Neural-network predictions for known or invented materials (not calculations):

Task: estimate the ML-HSE result for nitrogen on the oxygen site (NO) in TlLaBaO6 (#163) (remark: further charges may be stable).
Answer: trap level Et − Ev (1+/0) 1.70 eV

Q: What does ML-DD-RSH-CAM give for silver on the copper site (AgCu) in CuBiO2 (#11) (remark: further charges may be stable)?
A: The trap level Et − Ev (1+/0) is 0.69 eV.

Q: What does ML-DD-RSH-CAM give for an oxygen monovacancy (VO) in TaNdO4 (#82) (remark: further charges may be stable; 4f levels left out)?
A: The trap level Et − Ev (1+/0) is 4.96 eV.

Task: estimate the ML-HSE result for vanadium on the lithium site in LiSi2N3 (#36) (remark: further charges may be stable).
Answer: trap level Et − Ev (1+/0) 4.01 eV

Task: estimate the ML-HSE result for a tellurium-on-rubidium antisite (TeRb) in YBa2RbTe4 (#65) (remark: further charges may be stable).
Answer: trap level Et − Ev (1+/0) 0.85 eV

Task: estimate the ML-r2SCAN with HSE06 band edges result for nitrogen on the oxygen site (NO) in SnSrO3 (#140) (remark: further charges may be stable).
Answer: trap level Et − Ev (1+/0) 1.37 eV

Task: estimate the ML-r2SCAN with HSE06 band edges result for N on O's site in Ba2Y2O5 (C2/m) (remark: further charges may be stable).
Answer: trap level Et − Ev (1+/0) 1.15 eV

Task: estimate the ML-HSE result for an aluminum monovacancy (VAl) in AlCd2AgTe4 (#121) (remark: further charges may be stable).
Answer: trap level Et − Ev (1+/0) 0.46 eV

Q: What does ML-DD-RSH-CAM give for arsenic on the oxygen site (AsO) in C10H6N2O4 (#2) (remark: further charges may be stable)?
A: The trap level Et − Ev (1+/0) is 1.25 eV.

Task: estimate the ML-DD-RSH-CAM result for an interstitial hydrogen atom (H_i) in Sn2Zr3Se8 (#12) (remark: further charges may be stable).
Answer: trap level Et − Ev (1+/0) 0.86 eV

Task: estimate the ML-r2SCAN with HSE06 band edges result for a tin monovacancy (VSn) in Sn3HfO8 (#1) (remark: further charges may be stable).
Answer: trap level Et − Ev (1+/0) 1.36 eV

Task: estimate the ML-HSE result for a nickel interstitial (Ni_i) in NiGd4Ce2O12 (#2) (remark: further charges may be stable).
Answer: trap level Et − Ev (1+/0) 1.90 eV

Q: What does ML-DD-RSH-CAM give for an arsenic monovacancy (VAs) in Ga2Ca2As3 (#12) (remark: further charges may be stable)?
A: The trap level Et − Ev (1+/0) is 0.46 eV.

Q: What does ML-r2SCAN with HSE06 band edges give for Na on Ca's site in Ca2LaNbO6 (R3) (remark: further charges may be stable)?
A: The trap level Et − Ev (1+/0) is 0.98 eV.

Task: estimate the ML-r2SCAN with HSE06 band edges result for S on Ca's site in CaSn2S3 (P-3m1) (remark: further charges may be stable).
Answer: trap level Et − Ev (1+/0) 0.01 eV

Q: What does ML-r2SCAN+rVV10 with HSE06 band edges give for antimony on the selenium site (SbSe) in ordered Sn0.5Ge0.5Se2 (#14) (remark: further charges may be stable)?
A: The trap level Et − Ev (1+/0) is 0.82 eV.

Task: estimate the ML-r2SCAN with HSE06 band edges result for fluorine on the selenium site (FSe) in Rh2HgSe4 (#227) (remark: further charges may be stable).
Answer: trap level Et − Ev (1+/0) 0.90 eV

Task: estimate the ML-HSE result for platinum on the gallium site (PtGa) in ordered AgGaTe0.5S1.5 (#5) (remark: further charges may be stable).
Answer: trap level Et − Ev (1+/0) 0.46 eV

Q: What does ML-r2SCAN+rVV10 with HSE06 band edges give for tellurium on the arsenic site (TeAs) in SrBa2As4 (#43) (remark: further charges may be stable)?
A: The trap level Et − Ev (1+/0) is 0.56 eV.

Task: estimate the ML-HSE result for strontium on the silver site (SrAg) in AlMg2AgSe4 (#121) (remark: further charges may be stable).
Answer: trap level Et − Ev (1+/0) 2.91 eV

Q: What does ML-r2SCAN+rVV10 with HSE06 band edges give for Sn on Mo's site in BaMoS4 (I41/a) (remark: further charges may be stable)?
A: The trap level Et − Ev (1+/0) is 0.56 eV.

Q: What does ML-HSE give for a bismuth interstitial (Bi_i) in BiSbCl2O2 (#59) (remark: further charges may be stable)?
A: The trap level Et − Ev (1+/0) is 2.85 eV.

Q: What does ML-r2SCAN with HSE06 band edges give for a bismuth monovacancy (VBi) in Ti3Bi6SeO18 (#1) (remark: further charges may be stable)?
A: The trap level Et − Ev (1+/0) is 0.92 eV.

Q: What does ML-HSE give for barium on the rubidium site (BaRb) in Ag2RbGe3F11 (#88) (remark: further charges may be stable)?
A: The trap level Et − Ev (1+/0) is 3.48 eV.